Mg2AsI (R-3m) has a room-temperature ML-estimated out-of-plane lattice constant of 17.14 Angstrom.

tetragonal PtZnSc₂ (P4/mmm, #123) has a room-temperature ML-estimated out-of-plane lattice constant of 6.02 Angstrom.